* C₇H₁₃ClN₂O (P1̄): ML-r2SCAN+rVV10 hole effective mass mp* 8.1 m_e
* Gd2Se2S (Pnma): ML-r²SCAN hole effective mass mp* 0.72 m_e
* CdI2 (R-3m): ML-r2SCAN+rVV10 hole effective mass mp* 1.27 m_e
* Y16Al15MoO48 (P-1): ML-r²SCAN hole effective mass mp* 21.1 m_e
* NaCd2GaTe4 (I-42m): ML-HSE06 with spin-orbit coupling where it matters, averaged at 300 K, over all directions avg. mh* at the HSE06 level 0.57 m_e
* V₃OF₈ (Cc): ML-r2SCAN+U hole effective mass mp* 12.0 m_e
* Na2Sn2Ge2O7 (P-3): ML-r²SCAN hole effective mass mp* 1.15 m_e
* K₂PuSe₂S (C2/m): ML-r²SCAN hole effective mass mp* 2.41 m_e
* BaRa7Ca8Ge8 (P43212): ML-r²SCAN hole effective mass mp* 1.22 m_e
* Tl2TeO4 (C2): ML-r²SCAN hole effective mass mp* 1.65 m_e
* KRbZrAg₂S₄ (Fmm2): ML-r2SCAN+rVV10 hole effective mass mp* 0.99 m_e
* Tl₄GeS₄ (P4₂/nmc): ML-r2SCAN+rVV10 hole effective mass mp* 0.77 m_e
* ordered Rb₀.₅K₀.₅NaS (P4mm): ML-r2SCAN+rVV10 hole effective mass mp* 2.21 m_e
* calcium sulfite (P2₁/m): ML-r2SCAN, averaged at 300 K, over all directions mean hole effective mass mh* 2.14 m_e
* ZrF4 (P2/c): ML-r2SCAN+rVV10 hole effective mass mp* 5.8 m_e
* Ga7H5N3OS (P21): ML-r2SCAN+rVV10 hole effective mass mp* 2.33 m_e
* BaMg₇MoBr₆O₈ (P2₁/m): ML-r2SCAN, averaged at 300 K, over all directions mean hole effective mass mh* 2.10 m_e
* Ba₄Y₂Ca₂O₁₁ (Pmc2₁): ML-r2SCAN+U hole effective mass mp* 3.5 m_e
* Al(NO₃)₂F (Cmcm): ML-r²SCAN hole effective mass mp* 4.6 m_e
* Co₃(TeO₃)₃·H₂O (P1̄): ML-r2SCAN+U hole effective mass mp* 9.3 m_e
* CrReO₄ (P2/c): ML-r2SCAN+U hole effective mass mp* 2.22 m_e
* CsKGeSe₃ (C2/m): ML-r2SCAN+rVV10 hole effective mass mp* 2.29 m_e
* C₃H₉Cl₂CuVO₂ (P2₁/c): ML-r2SCAN+rVV10 hole effective mass mp* 23.4 m_e
* Ca₂Mn₂Fe₇AsO₁₆ (F4̄3m): ML-r2SCAN+U hole effective mass mp* 3.4 m_e
* Se₁₅H₁₃ClO₃ (P1̄): ML-r2SCAN+rVV10 hole effective mass mp* 4.5 m_e
* La3AsS5Br2 (Cc): ML-r2SCAN+rVV10 hole effective mass mp* 2.56 m_e
* potassium tellurate (C222₁): ML-r²SCAN hole effective mass mp* 12.0 m_e
* PdS2O5 (Cmcm): ML-r2SCAN+rVV10 hole effective mass mp* 1.46 m_e
* CsAl₃ (I4̄m2): ML-r²SCAN hole effective mass mp* 0.33 m_e
* silver niobate (P2₁/m): ML-r²SCAN hole effective mass mp* 3.4 m_e
* Sn₄Cu₆HgS₁₀ (P1̄): ML-r²SCAN hole effective mass mp* 1.26 m_e
* Fe₂NF₃ (P2₁/c): ML-r2SCAN+U hole effective mass mp* 4.0 m_e